Estimates for ideal, clean interfaces

Co₂FeAl (110) on a Cr (100) substrate
functional: ML-r2SCAN+rVV10
interfacial work of separation: 3.92 J/m^2

Nb₃Te₄ (101̄0) on a tetragonal ZrO₂ (100) substrate
functional: ML-r2SCAN+rVV10
remark: this method failed a lab check: work of separation
interfacial work of separation: 1.54 J/m^2

ThN (100) on a 4H SiC (112̄0) substrate
functional: ML-r2SCAN+rVV10
remark: this method failed a lab check: work of separation
interfacial work of separation: 2.66 J/m^2

TaS₂ (0001) on a WSi₂ (110) substrate
functional: ML-r2SCAN+rVV10
interfacial work of separation: 1.33 J/m^2

P63/mmc Zr2InN(10-10) on Pm-3m LuPd(110)
functional: ML-r2SCAN+rVV10
interfacial work of separation: 2.04 J/m^2

Pd₃Sn (111) on a PrOI (001) substrate
functional: ML-r2SCAN+rVV10
remark: this method failed a lab check: work of separation
interfacial work of separation: 0.41 J/m^2

cubic C (100) on a KErS₂ (101̄1) substrate
functional: ML-r2SCAN+rVV10
interfacial work of separation: 1.38 J/m^2

Pbcn V2C(111) on I4/mcm Mo5Si3(110)
functional: ML-r2SCAN+rVV10
interfacial work of separation: 4.41 J/m^2

Fe(110) on O-ended PtCoO2(0001) (delafossite structure)
functional: ML-r2SCAN+rVV10
remark: this method has passed no lab check, and failed one on pairs that react
interfacial work of separation: 4.05 J/m^2

P63/mmc InGaO3(10-12) on I4/mmm Ba2HfS4(001)
functional: ML-r2SCAN+rVV10
interfacial work of separation: 0.72 J/m^2

YbIn (110) on a BiOCl (001) substrate
functional: ML-r2SCAN+rVV10
remark: this method failed a lab check: work of separation
interfacial work of separation: 0.72 J/m^2

CoGa (110) on an YScO₃ (001) substrate
functional: ML-r2SCAN+rVV10
remark: this method failed a lab check: work of separation
interfacial work of separation: 1.39 J/m^2

VN (100) on an Y₅Si₃ (0001) substrate
functional: ML-r2SCAN+rVV10
interfacial work of separation: 1.63 J/m^2

Ni (001) in contact with CrB-type YSi (111)
functional: ML-r2SCAN+rVV10
remark: this method has passed no lab check, and failed one on pairs that react
interfacial work of separation: 3.55 J/m^2

Al (110) on a SrNiF₆ (112̄0) substrate
functional: ML-r2SCAN+rVV10
remark: this method failed a lab check: work of separation
interfacial work of separation: 3.7 J/m^2

Ta₄AlC₃ (0001) on a Bi₂GeTe₄ (0001) substrate
functional: ML-r2SCAN+rVV10
remark: this method failed a lab check: work of separation
interfacial work of separation: 2.06 J/m^2

BeO (101̄0) on a BaHCl (001) substrate
functional: ML-r2SCAN+rVV10
interfacial work of separation: 0.85 J/m^2

LaTaO₄ (001) on a Na₂Se (110) substrate
functional: ML-r2SCAN+rVV10
interfacial work of separation: 0.63 J/m^2

F-43m SiC(110) on Ama2 Sr2GeSe4(010)
functional: ML-r2SCAN+rVV10
interfacial work of separation: 1.08 J/m^2

Hf₂Te (001) on an AgScSe₂ (101̄4) substrate
functional: ML-r2SCAN+rVV10
remark: this method failed a lab check: work of separation
interfacial work of separation: 0.99 J/m^2

ZnTe (110) on an Ag₂SeO₄ (011) substrate
functional: ML-r2SCAN+rVV10
interfacial work of separation: 0.76 J/m^2

Sn (100) in contact with GeO₂ (0001) (quartz type)
functional: ML-r2SCAN+rVV10
remark: this method failed a lab check: a work of adhesion's change between two substrates
interfacial work of separation: 0.34 J/m^2

B₆O (011̄2) on a Bi₂TeO₆ (010) substrate
functional: ML-r2SCAN+rVV10
interfacial work of separation: 3.42 J/m^2

Nb₄AlC₃ (0001) on a CaAgP (101̄0) substrate
functional: ML-r2SCAN+rVV10
remark: this method failed a lab check: work of separation
interfacial work of separation: 3.17 J/m^2

Sr(111) on LaInO3(001) (orthorhombic perovskite structure)
functional: ML-r2SCAN+rVV10
remark: this method failed a lab check: a work of adhesion's change between two substrates
interfacial work of separation: 2.33 J/m^2

YRh₂ (111) on a cubic TaN (100) substrate
functional: ML-r2SCAN+rVV10
interfacial work of separation: 2.41 J/m^2

P4/mbm V3B2(201) on I-42d CdSnP2(110)
functional: ML-r2SCAN+rVV10
remark: this method failed a lab check: work of separation
interfacial work of separation: 2.46 J/m^2

HfB₂ (101̄1) on a TaSi₂ (101̄0) substrate
functional: ML-r2SCAN+rVV10
interfacial work of separation: 3.22 J/m^2

I4/mmm TaNi2(001) on P6/mmm LaZn5(10-10)
functional: ML-r2SCAN+rVV10
interfacial work of separation: 3.51 J/m^2

NbIr (101) on a MnPt (110) substrate
functional: ML-r2SCAN+rVV10
interfacial work of separation: 4.08 J/m^2

C2/m Nb2Se(001) on R-3m NaTmS2(10-14)
functional: ML-r2SCAN+rVV10
remark: this method failed a lab check: work of separation
interfacial work of separation: 0.79 J/m^2

Y (0001) in contact with Ca-terminated orthorhombic perovskite-type CaTiO₃ (010)
functional: ML-r2SCAN+rVV10
remark: this method failed a lab check: a work of adhesion's change between two substrates
interfacial work of separation: 1.46 J/m^2